zirconium bismuth oxide glass (Bi/(Zr+Bi) = 0.15); ML-DFT (r2SCAN) (remark: a learned potential made the glass); DC dielectric constant: 25.1